A fitted model's guesses (not simulated directly)

ML-r²SCAN run on hexagonal LiAlW2Ge3N8 (P6_3/mmc, hexagonal) finished: mean κ_lat at 300 K with no phonon–isotope scattering (r2SCAN phonon BTE) = 71 W/m-K
ML-RPBE run on orthorhombic HfNbZn3Ga3(001) (Pmmm, orthorhombic) finished: energy of nitrogen adsorption with the revised Perdew–Burke–Ernzerhof (RPBE) functional = -0.7 eV